Estimated by a model fitted to DFT

crystal, theory, remark, work of separation [J/m²]
Li (110) deposited on Mo2C (101), ML-estimated r²SCAN+rVV10, "this method has passed no lab check, and failed one on pairs that react", 2.46
inverse perovskite Ti3InN (111)/cubic Pd3Sn (111), ML-estimated r²SCAN+rVV10, -, 3.85
cubic LaNi2 (100)/bct In (101), ML-estimated r²SCAN+rVV10, -, 2.36
CsCl-type TbMg (100)/tetragonal Ba2SnO4 (001), ML-estimated r²SCAN+rVV10, this method failed a lab check: work of separation, 1.74
Cu3Au-type NbIr3 (110)/cubic AlAs (110), ML-estimated r²SCAN+rVV10, this method failed a lab check: work of separation, 3.74
L12 PaIr3 (100)/cubic ZrN (100), ML-estimated r²SCAN+rVV10, -, 3.43
tetragonal Mo2B (101)/trigonal TiSe2 (0001), ML-estimated r²SCAN+rVV10, -, 1.84
hexagonal YCu5 (0001)/loellingite FeAs2 (101), ML-estimated r²SCAN+rVV10, this method failed a lab check: work of separation, 2.8
cubic Rb2S (110)/tetragonal CuAlSe2 (110), ML-estimated r²SCAN+rVV10, -, 0.92
CrB-type TaB (010)/tetragonal SnO2 (100), ML-estimated r²SCAN+rVV10, this method failed a lab check: work of separation, 4.25
rhombohedral HgIn (10-14)/orthorhombic Nb2B3 (111), ML-estimated r²SCAN+rVV10, -, 1.97
hexagonal CdSe (11-20)/rhombohedral BaNiF6 (10-10), ML-estimated r²SCAN+rVV10, -, 0.5
α-W (110)/cubic Sc3InN (110), ML-estimated r²SCAN+rVV10, -, 2.77
pyrite-type PtAs2 (100)/rhombohedral double perovskite Ba2BiSbO6 (01-12), ML-estimated r²SCAN+rVV10, -, 1.06
Cmce Ga(001) on Pbcn AlTaO4(001), ML-estimated r²SCAN+rVV10, this method failed a lab check: work of separation, 0.46
orthorhombic Ag3Sn (001)/monoclinic Pt6Si5 (001), ML-estimated r²SCAN+rVV10, -, 2.33